1. amorphous Zr0.6Ca0.4O1.6 on 3C-SiC: ML-r2SCAN with hybrid band edges (remark: a learned potential made the glass; this method failed a lab check) conduction band offset (Zr₀.₆Ca₀.₄O₁.₆ relative to 3C-SiC) 2.59 eV
2. amorphous Ga₂Mg₂O₅/GaN interface: ML-r2SCAN with hybrid band edges (remark: a learned potential made the glass; this method failed a lab check) conduction band offset (Ga₂Mg₂O₅ relative to GaN) 0.61 eV
3. amorphous InPrO₃/ML MoS₂ interface: ML-r2SCAN with hybrid band edges (remark: a learned potential made the glass; this method failed a lab check; 4f levels left out) conduction band offset (InPrO₃ relative to MoS₂) 1.69 eV
4. amorphous Ta₀.₆Ti₀.₄O₂.₃/GaN interface: ML-r2SCAN with hybrid band edges (remark: a learned potential made the glass; this method failed a lab check) conduction band offset (Ta₀.₆Ti₀.₄O₂.₃ relative to GaN) 0.97 eV
5. amorphous Al₀.₅Ta₀.₅O₁.₂₂N₀.₅₂/Ge interface: ML-r2SCAN with hybrid band edges (remark: a learned potential made the glass; this method failed a lab check) conduction band offset (Al₀.₅Ta₀.₅O₁.₂₂N₀.₅₂ relative to Ge) 1.51 eV
6. amorphous Be₂Ga₂O₅/GaN interface: ML-r2SCAN with hybrid band edges (remark: a learned potential made the glass; this method failed a lab check) conduction band offset (Be₂Ga₂O₅ relative to GaN) 1.35 eV
7. amorphous Sc₀.₇La₀.₃O₁.₅/GaN interface: ML-r2SCAN with hybrid band edges (remark: a learned potential made the glass; this method failed a lab check) conduction band offset (Sc₀.₇La₀.₃O₁.₅ relative to GaN) 1.73 eV
8. amorphous P0.8Dy0.2O1.67N0.42 on AlGaAs2: ML-r2SCAN with hybrid band edges (remark: a learned potential made the glass; this method failed a lab check; 4f levels left out) conduction band offset (P₀.₈Dy₀.₂O₁.₆₇N₀.₄₂ relative to AlGaAs₂) 2.91 eV